Values estimated by a neural network for materials that may not exist:

We ran ML-r2SCAN+rVV10 on the (110) surface of NaCl-type AmAs and found that its WF is 3.93 eV.